Neural-network predictions for possibly hypothetical materials:

[ML-r2SCAN] HfFe2Si2 (001) surface (Pbcm): surface energy = 2.02 J/m²
[ML-r2SCAN] Zr3AsN (131) surface (Cmcm): surface energy = 1.73 J/m²
[ML-r2SCAN+rVV10] melt-quenched amorphous 73ZnO-27MgO (mol%) (remark: a learned potential made the glass): formation energy = -1.86 eV/atom
[ML-r2SCAN with hybrid band edges] amorphous Hf0.6Al0.4O1.8 on Ga2AsSb (remark: a learned potential made the glass; this method failed a lab check): electron barrier = 2.71 eV
[ML-r2SCAN] NaBaGaS3 (P1): predicted band gap = 3.19 eV
[ML-r2SCAN+U] BaCo2GeO6 (Pbcm): shear modulus = 53 GPa
[ML-HSE06] CaAl2O4 (Fd-3m): predicted band gap = 6.00 eV
[ML-r2SCAN] CaAg on an InAlP2(110) substrate: interface energy = -0.91 J/m²
[ML-r2SCAN+rVV10] Al6Sb4Te3 (111) surface (Cc): ionization energy = 5.16 eV
[ML-RPBE] Y2Lu3MgPd3 (100) surface (Cmmm): adsorption energy of C by RPBE = 1.71 eV
[ML-r2SCAN+rVV10] melt-quenched amorphous Ge35Te51Se9S5 (remark: a learned potential made the glass): Young's modulus = 22.2 GPa
[ML-r2SCAN+U] BaTb2MgO5 (011) surface (Immm), from the bulk band edges (remark: 4f levels left out): ionization energy = 3.80 eV
[ML-r2SCAN] Zn3Al/a-ZrO2 stack (remark: a learned potential made the glass; this method failed a lab check): effective work function = 3.75 eV
[ML-r2SCAN] SrTaN2 (Fmmm): plasma frequency = 3.51 eV
[ML-BEEF-vdW, on RPBE's structures] YTl2 (Cmmm), (010) surface: adsorption energy of O by BEEF-vdW = -1.72 eV
[an ML model of the study of adsorption in HSE06+D4 (starting from r2SCAN's structures)] WZn2 (116) surface (I41/amd): adsorption energy of H by HSE06+D4 = -0.96 eV